Machine-learning estimates, not calculations

Task: estimate the ML-estimated r2SCAN+rVV10 result for Fe(111)/CuAl2(110).
Answer: work of separation 3.75 J/m²

Task: estimate the ML-estimated r2SCAN+rVV10 result for hexagonal Co(0001)/Li2Se(110) (remark: this method failed a lab check: work of separation).
Answer: work of separation 1.16 J/m²